Output of a DFT surrogate for materials that may not exist.

At the ML-DFT (r2SCAN) level, Al2O3 covered by Os3Ni (remark: a learned potential made the glass) shows a unrelaxed work of separation of 1.66 J/m².
At the ML-r²SCAN+rVV10 level, Cs2SrCdI6 in P2_1/c, monoclinic shows an estimated band gap of 3.14 eV.
At the ML-DFT (r2SCAN) level, FrCa2Ta3O10 in P4/mmm, tetragonal shows a shear modulus of 47.4 GPa.
According to ML-DFT (r2SCAN), Mg6InCu3Ni13Ir(10-10) in P6_3mc, hexagonal has a work function of 4.10 eV.
At the ML-hybrid DFT (HSE06) level, Cs2K4MgP2S in R-3m, rhombohedral shows an estimated band gap of 1.56 eV.
At the ML-r²SCAN+rVV10 level, the Cd(0001)/LaInO3(010) interface (remark: this method failed a lab check) shows a work of separation of 1.78 J/m².
At the ML-DFT (r2SCAN) level, Li2Tl5Ag3Mg2Hg2O14(110) in C2/m, monoclinic shows an ionization potential of 5.56 eV.
According to ML-DFT (r2SCAN), La6Ga5Ge in Cmmm, orthorhombic has a bulk modulus of 55 GPa.
At the ML-r²SCAN+rVV10 level, La2O3 (lanthanum(III) oxide) in Fd-3m, cubic shows a formation energy of -3.70 eV/atom.
At the ML-r²SCAN with HSE06 band edges level, V(Ca) in CaGd2O4 in Fd-3m, cubic (in the growth that favours it most) (remark: further charges may be stable) shows a formation energy with Fermi level in mid gap of 1.58 eV.
According to ML-r²SCAN+U, the (100) surface of BaInF6 in C2/m (from the bulk band edges) has an ionization potential of 8.81 eV.
According to ML-r²SCAN with hybrid band edges, Lu0.6Si0.4O1.7/4H-SiC (remark: a learned potential made the glass; this method failed a lab check) has an electron barrier of 1.29 eV.
At the ML-DFT (r2SCAN) level, V(Gd) (q = 0) in GdAu in Cmcm, orthorhombic (Gd-rich) shows a formation energy of 2.51 eV.
According to ML-r²SCAN+rVV10, BiScS3(210) in Pnma, orthorhombic has an ionization potential of 5.93 eV.
According to ML-RPBE, Hf4SnN2(130) in Cmcm, orthorhombic has an adsorption energy of O by RPBE of -2.77 eV.
At the ML-r²SCAN+rVV10 level, Cu2Sb9Te24As5 in Pmc2_1, orthorhombic shows a shear modulus of 14.1 GPa.